# Learned estimates of DFT results for possibly hypothetical materials

ML-r2SCAN+rVV10 with HSE06 band edges gives monoclinic ditellurium pentoxide (100) deposited on orthorhombic lanthanum chromite (001) a valence band offset ΔEv (positive if lower in LaCrO3) of -0.96 eV.
ML-r2SCAN+rVV10 with HSE06 band edges predicts that cubic cadmium sulfide (100) deposited on chalcopyrite zinc tin antimonide (110) has a valence band offset ΔEv (positive if lower in ZnSnSb2) of -1.75 eV.
ML-r2SCAN+rVV10 with HSE06 band edges gives orthorhombic rhodium(III) oxide (100) deposited on monoclinic zirconium trisulfide (001) a valence band offset ΔEv (positive if lower in ZrS3) of 0.59 eV.
ML-r2SCAN+rVV10 with HSE06 band edges gives α-BiTaO4(010) deposited on cubic gallium arsenide (110) a valence band offset ΔEv (positive if lower in GaAs) of -2.22 eV.
ML-r2SCAN+rVV10 with HSE06 band edges predicts that orthorhombic silicon disulfide (100) deposited on rhombohedral Ba2PCl(01-12) has a valence band offset ΔEv (positive if lower in Ba2PCl) of -3.00 eV.
ML-r2SCAN+rVV10 with HSE06 band edges predicts that orthorhombic red lead (100) deposited on cubic lead sulfide (111) has a valence band offset ΔEv (positive if lower in PbS) of -1.94 eV.
ML-r2SCAN+rVV10 with HSE06 band edges gives cubic sodium fluoride (100) deposited on X1-La2SiO5(100) a valence band offset ΔEv (positive if lower in La2SiO5) of -2.54 eV.
ML-r2SCAN+rVV10 with HSE06 band edges predicts that orthorhombic strontium stannate (001) deposited on orthorhombic germanium difluoride (011) has a valence band offset ΔEv (positive if lower in GeF2) of -1.04 eV.
ML-r2SCAN+rVV10 with HSE06 band edges gives tetragonal zinc fluoride (100) deposited on tetragonal bismuth oxytelluride (101) a valence band offset ΔEv (positive if lower in Bi2O2Te) of -5.10 eV.
ML-r2SCAN+rVV10 with HSE06 band edges gives P42/mnm MnF2(110) on Fm-3m CaO(100) a valence band offset ΔEv (positive if lower in CaO) of -0.77 eV.
ML-r2SCAN+rVV10 with HSE06 band edges gives cubic silver bromide (100) deposited on cubic germanium(100), coincidence cell 3 a valence band offset ΔEv (positive if lower in Ge) of -1.28 eV.
ML-r2SCAN+rVV10 with HSE06 band edges predicts that cubic cadmium fluoride (110) deposited on ε-GaSe(0001) has a valence band offset ΔEv (positive if lower in GaSe) of -3.15 eV.
ML-r2SCAN+rVV10 with HSE06 band edges predicts that cubic Cu3VS4(100) deposited on monoclinic indium germanate (010) has a valence band offset ΔEv (positive if lower in In2Ge2O7) of 2.07 eV.
ML-r2SCAN+rVV10 with HSE06 band edges predicts that Fm-3m Cs2ZrCl6(100) on P63/m Si3N4(0001) has a valence band offset ΔEv (positive if lower in Si3N4) of -2.53 eV.
ML-r2SCAN+rVV10 with HSE06 band edges predicts that orthorhombic yttrium fluoride (010) deposited on tetragonal zirconia(001) has a valence band offset ΔEv (positive if lower in ZrO2) of -2.28 eV.
ML-r2SCAN+rVV10 with HSE06 band edges predicts that cubic cadmium sulfide (110) deposited on orthorhombic strontium zinc oxide (100) has a valence band offset ΔEv (positive if lower in SrZnO2) of -0.11 eV.